Estimates from a network trained on simulations (not calculations)

orthorhombic LaY<sub>3</sub>Sb<sub>4</sub> in Cmmm by ML-r²SCAN+rVV10 → estimated band gap 0.00 eV
monoclinic BeLi<sub>2</sub>GeTe<sub>4</sub> in P2/c by ML-r²SCAN → estimated band gap 0.59 eV
monoclinic AlMg<sub>2</sub> in P2<sub>1</sub>/m by ML-GGA-PBEsol → estimated band gap 0.00 eV
tetragonal Ag<sub>2</sub>KAsO<sub>4</sub> in I-42m by ML-r²SCAN+rVV10 → estimated band gap 0.72 eV
trigonal HfAc<sub>2</sub>N<sub>3</sub> in P-3m1 by ML-r²SCAN → estimated band gap 0.00 eV
hexagonal W<sub>11</sub>TaGaSe<sub>6</sub>S<sub>18</sub> in P6<sub>3</sub>/mcm by ML-r²SCAN → estimated band gap 1.18 eV
monoclinic ScYbS<sub>3</sub> in C2/c by ML-r²SCAN → estimated band gap 0.08 eV
monoclinic AuCeF<sub>6</sub> in C2/c by ML-r²SCAN → estimated band gap 0.89 eV
orthorhombic GeTeS in I2<sub>1</sub>2<sub>1</sub>2<sub>1</sub> by ML-r²SCAN+rVV10 → estimated band gap 0.95 eV
La2MnCoSe4O2 in P-1 by ML-r²SCAN+U → estimated band gap 0.00 eV
C3H5F5N2O2V2 in P21 by ML-r²SCAN+rVV10 → estimated band gap 1.45 eV
Cl4CoNO3Rb3 in Pnma, no. 62 by ML-r²SCAN+U+rVV10 → estimated band gap 3.28 eV
AgAu31S16 in R-3m by ML-r²SCAN → estimated band gap 1.99 eV
cubic Ta<sub>7</sub>Tb<sub>4</sub>P<sub>6</sub> in Im-3m by ML-r²SCAN (remark: 4f levels left out) → estimated band gap 0.00 eV
rhombohedral Sr<sub>2</sub>BMn<sub>3</sub>O<sub>8</sub> in R-3m by ML-r²SCAN+U → estimated band gap 0.83 eV
Al3BiPd12 in P4/mmm by ML-r²SCAN → estimated band gap 0.00 eV